Ti4Ni2C (space group R3m) by ML-r2SCAN (remark: without LO-TO splitting) -> highest zone-center phonon 620 cm⁻¹
Ga$_2$O$_6$Sr$_3$ (space group I4/mmm, tetragonal) by ML-r2SCAN -> electronic permittivity 3.77
Ti6Co15Si17 (space group P-1) by ML-r2SCAN -> estimated band gap 0.00 eV
BaGeRb$_2$Te$_4$ (space group I$\bar{4}$2m, tetragonal) by ML-r2SCAN+rVV10 -> formation energy -1.09 eV per atom
Pt$_3$W on top of a-ZrO$_2$ by ML-r2SCAN (remark: a learned potential made the glass; this method failed a lab check) -> effective work function 4.72 eV
glassy Y$_{0.44}$Si$_{0.42}$Al$_{0.14}$O$_{1.041}$N$_{0.446}$ by ML-r2SCAN+rVV10 (remark: a learned potential made the glass) -> Young's modulus 121 GPa
hexagonal Dy(10$\bar{1}$1) on a TiO$_2$(001) (P4$_2$/nmc) substrate by ML-r2SCAN+rVV10 with HSE06 band edges (remark: this method failed a lab check; 4f levels left out) -> electron barrier 0.37 eV
Pb3Cr2WO9 (space group P63/mmc), (11-22) surface, from the bulk band edges by ML-r2SCAN+U -> ionization energy 5.21 eV